Neural-network predictions for real and hypothetical materials

## Ga₂HfLa (P6̄m2)
ML-r2SCAN meta-GGA results
average acoustic velocity: 2.61 km s⁻¹

## Au₄CaAs₂ (R3̄m)
ML-r2SCAN meta-GGA results
average acoustic velocity: 1.26 km s⁻¹

## Pt₂Mg₃La₂ (C2/m)
ML-r2SCAN meta-GGA results
average acoustic velocity: 2.16 km s⁻¹

## Au₃Y₂GdF₁₈ (P1̄)
ML-r2SCAN+U+rVV10 results
average acoustic velocity: 2.08 km s⁻¹

## Mo₆H₈F₅NS (P1̄)
ML-r2SCAN+rVV10 results
average acoustic velocity: 2.43 km s⁻¹

## Pd₄W₅P₄ (P3̄m1)
ML-r2SCAN meta-GGA results
average acoustic velocity: 2.86 km s⁻¹

## SrAl4Se (F-43m)
ML-r2SCAN meta-GGA results
average acoustic velocity: 3.06 km s⁻¹

## AuNi₂Cu₁₀La₆ (P1)
ML-r2SCAN meta-GGA results
average acoustic velocity: 1.75 km s⁻¹

## TaGaTeS (I212121)
ML-r2SCAN meta-GGA results
average acoustic velocity: 2.35 km s⁻¹

## Sn₅Nb₂Ge₂B₂ (Fmmm)
ML-r2SCAN meta-GGA results
average acoustic velocity: 3.04 km s⁻¹

## Pd₄Ni₃V₆Mn₂ (Immm)
ML-r2SCAN meta-GGA results
average acoustic velocity: 3.16 km s⁻¹

## RuMo₃ (Pm3̄n)
ML-r2SCAN meta-GGA results
average acoustic velocity: 3.60 km s⁻¹

## Ce3Au3Si2 (Cmcm)
ML-r2SCAN meta-GGA results
average acoustic velocity: 2.16 km s⁻¹

## IrZn (P4/mmm)
ML-r2SCAN meta-GGA results
average acoustic velocity: 2.72 km s⁻¹

## RhInMgRb₄F₁₃ (P1̄)
ML-r2SCAN meta-GGA results
average acoustic velocity: 2.36 km s⁻¹

## YPtBi (F-43m)
ML-r2SCAN+rVV10 results
average acoustic velocity: 2.32 km s⁻¹

## YTi3Zn15AgRu4 (P-3m1)
ML-r2SCAN meta-GGA results
average acoustic velocity: 2.94 km s⁻¹

## Ga₂Pt₂CaIn (P3̄m1)
ML-r2SCAN meta-GGA results
average acoustic velocity: 2.06 km s⁻¹

## TaAgTe₃ (Cmcm)
ML-r2SCAN meta-GGA results
average acoustic velocity: 1.95 km s⁻¹

## ONi₆Zn (P4/mmm)
ML-r2SCAN meta-GGA results
average acoustic velocity: 3.36 km s⁻¹

## Au₆Sn₃₁Co₃Pr₅ (P4/mmm)
ML-r2SCAN meta-GGA results
average acoustic velocity: 2.05 km s⁻¹

## Mg₂CrO₅Sb (Pbam)
ML-r2SCAN+U results
average acoustic velocity: 4.19 km s⁻¹

## GeGa (Pm3̄m)
ML-r2SCAN meta-GGA results
average acoustic velocity: 1.73 km s⁻¹

## MnGeSb₄Au₂ (C2/c)
ML-r2SCAN+rVV10 results
average acoustic velocity: 1.98 km s⁻¹

## Sc4Ir3Hg2 (P42/mnm)
ML-r2SCAN meta-GGA results
average acoustic velocity: 2.25 km s⁻¹

## CuCe₃K₃Cs₆Cl₂₀ (Fm3̄m)
ML-r2SCAN+U results
average acoustic velocity: 1.81 km s⁻¹

## MoGe₂P₁₂ (Pbcn)
ML-r2SCAN meta-GGA results
average acoustic velocity: 4.13 km s⁻¹

## MgTi2Co2Ir2Ru (P-4m2)
ML-r2SCAN meta-GGA results
average acoustic velocity: 3.29 km s⁻¹

## Pt₄ZrCa (F4̄3m)
ML-r2SCAN meta-GGA results
average acoustic velocity: 2.68 km s⁻¹

## Co₂₁AlMnLuGe₁₂ (P1)
ML-r2SCAN meta-GGA results
average acoustic velocity: 3.31 km s⁻¹

## Cr₃BiTeRh₂Se₄ (Pbcm)
ML-r2SCAN+rVV10 results
average acoustic velocity: 2.59 km s⁻¹

## Mo₅Sc (C2/m)
ML-r2SCAN meta-GGA results
average acoustic velocity: 3.59 km s⁻¹